crystal & symmetry & method & work function [eV] \\
\hline
CaHf$_{2}$O$_{4}$Sc(21$\bar{3}$7) & R$\bar{3}$m, #166 & ML-r²SCAN & 2.9 \\
Ir$_{3}$Pr$_{2}$Rh(11$\bar{2}$6) & R$\bar{3}$m, #166 & ML-r²SCAN & 3.5 \\